Estimated by a model fitted to DFT

| compound | space group | system | theory | result |
|---|---|---|---|---|
| 4H-SiC | - | Ba at a site normally held by Si paired with an extra F atom between lattice sites at nearest-neighbour distance | ML-HSE06 | energy gain upon Ba_Si(-1) + F_i(-1) → Ba_Si–F_i(-2) 0.78 eV |
| HfO2 | Pca21 | nearest-neighbor pair of lutetium substituting for hafnium and substitutional aluminum on the hafnium sublattice | ML-HSE06 | complex binding energy, Al_Hf(+1) + Lu_Hf(0) → Al_Hf–Lu_Hf(+1) 1.28 eV |